Machine-learning estimates, not calculations

{"formula": "R-3c InF3 (10-14) covered by R-3m MgCN2 (11-20)", "xc": "ML-r²SCAN+rVV10", "work of interfacial separation [J m-2]": 1.6}
{"formula": "Pnnm OsAs2 (010) covered by P-3m1 CaMg2N2 (0001)", "xc": "ML-r²SCAN+rVV10", "work of interfacial separation [J m-2]": 0.8}
{"formula": "R-3m KHoS2 (10-14) covered by Pm-3m FeNi3 (110)", "xc": "ML-r²SCAN+rVV10", "remark": "this method failed a lab check: work of separation", "work of interfacial separation [J m-2]": 1.6}
{"formula": "I41/amd WB(001) on I-42d SiO2(100)", "xc": "ML-r²SCAN+rVV10", "remark": "this method failed a lab check: work of separation", "work of interfacial separation [J m-2]": 1.9}
{"formula": "F-43m BP (110) covered by P4/nmm PrOI (001)", "xc": "ML-r²SCAN+rVV10", "work of interfacial separation [J m-2]": 0.2}
{"formula": "Cmc21 K2S3(100) on R-3m RbHoO2(10-14)", "xc": "ML-r²SCAN+rVV10", "work of interfacial separation [J m-2]": 0.4}
{"formula": "Fm-3m RbF(100) on Pa-3 SrN2O6(100)", "xc": "ML-r²SCAN+rVV10", "work of interfacial separation [J m-2]": 0.3}
{"formula": "R-3m PdCoO2 (01-12) covered by Pm-3m TbZn (100)", "xc": "ML-r²SCAN+rVV10", "work of interfacial separation [J m-2]": 3.8}
{"formula": "Ia-3 In2O3 (110) covered by Im-3m Fe (110)", "xc": "ML-r²SCAN+rVV10", "remark": "this method failed a lab check: work of separation", "work of interfacial separation [J m-2]": 2.2}
{"formula": "P21/m PbTi3O7(100) on Fm-3m NdN(100)", "xc": "ML-r²SCAN+rVV10", "work of interfacial separation [J m-2]": 1.2}
{"formula": "Imm2 Cu2SnTe3(010) on Fm-3m Rh(110)", "xc": "ML-r²SCAN+rVV10", "work of interfacial separation [J m-2]": 2.5}
{"formula": "Pm-3m Rb3AuO (110) covered by P63/mmc Mg (0001)", "xc": "ML-r²SCAN+rVV10", "remark": "this method failed a lab check: work of separation", "work of interfacial separation [J m-2]": 0.2}
{"formula": "Pnma Sb2S3 (100) covered by Pnma LaCrO3 (100)", "xc": "ML-r²SCAN+rVV10", "work of interfacial separation [J m-2]": 0.6}
{"formula": "I4/mmm NbGa3 (001) covered by Fm-3m NiSi2 (111)", "xc": "ML-r²SCAN+rVV10", "work of interfacial separation [J m-2]": 2.5}
{"formula": "P-4m2 InGaP2(112) [zincblende (110)] on R-3m KTbS2(10-14)", "xc": "ML-r²SCAN+rVV10", "work of interfacial separation [J m-2]": 0.5}
{"formula": "P63/mmc AgCoO2 (0001) covered by P-4m2 InGaSb2 (100) [zincblende (110)]", "xc": "ML-r²SCAN+rVV10", "work of interfacial separation [J m-2]": 1.6}
{"formula": "Fm-3m La (100) covered by Cmcm ScSi (111)", "xc": "ML-r²SCAN+rVV10", "work of interfacial separation [J m-2]": 1.9}
{"formula": "P-6m2 GaSe(0001) on R-3m YOF(0001)", "xc": "ML-r²SCAN+rVV10", "work of interfacial separation [J m-2]": 0.4}
{"formula": "R-3m CsICl2(12-32) on Fm-3m SrF2(110)", "xc": "ML-r²SCAN+rVV10", "work of interfacial separation [J m-2]": 0.2}
{"formula": "Pbcn AlTaO4 (001) covered by R3m KNO3 (11-20)", "xc": "ML-r²SCAN+rVV10", "work of interfacial separation [J m-2]": 0.4}
{"formula": "Fm-3m MgO (100) covered by Pa-3 PtP2 (100)", "xc": "ML-r²SCAN+rVV10", "work of interfacial separation [J m-2]": 0.6}
{"formula": "P-3m1 Ba5Ta4O15 (0001) covered by R-3m MgAl2Se4 (0001)", "xc": "ML-r²SCAN+rVV10", "work of interfacial separation [J m-2]": 0.3}
{"formula": "P4/nmm LaOF (001) covered by Pm-3m ZrRu (100)", "xc": "ML-r²SCAN+rVV10", "remark": "this method failed a lab check: work of separation", "work of interfacial separation [J m-2]": 1.5}
{"formula": "R-3 Y6WO12 (11-20) covered by P21/m MoTe2 (001)", "xc": "ML-r²SCAN+rVV10", "remark": "this method failed a lab check: work of separation", "work of interfacial separation [J m-2]": 0.5}
{"formula": "Pnma NiSi(001) on Pmmn Cu3Sn(100)", "xc": "ML-r²SCAN+rVV10", "work of interfacial separation [J m-2]": 2.4}
{"formula": "Cmcm Fe3Al2Si4 (010) covered by P-6m2 WC (10-11)", "xc": "ML-r²SCAN+rVV10", "work of interfacial separation [J m-2]": 4}
{"formula": "P4/mmm TiAl (101) covered by P6/mmm ThIr5 (11-21)", "xc": "ML-r²SCAN+rVV10", "work of interfacial separation [J m-2]": 5}
{"formula": "I4/mcm CoSn2 (100) covered by Pmmn RuB2 (110)", "xc": "ML-r²SCAN+rVV10", "work of interfacial separation [J m-2]": 1.8}
{"formula": "Pnma NiGe (101) covered by Pm-3m NbRh3 (110)", "xc": "ML-r²SCAN+rVV10", "work of interfacial separation [J m-2]": 4.1}
{"formula": "R-3 ZnPdF6 (0001) covered by P-3m1 ZrS2 (0001)", "xc": "ML-r²SCAN+rVV10", "work of interfacial separation [J m-2]": 0.3}
{"formula": "P-6m2 WC (11-20) covered by P-6m2 NbN (10-10)", "xc": "ML-r²SCAN+rVV10", "work of interfacial separation [J m-2]": 3.3}
{"formula": "Fm-3m K2Pt(111) on P63mc GaN(10-10)", "xc": "ML-r²SCAN+rVV10", "work of interfacial separation [J m-2]": 0.8}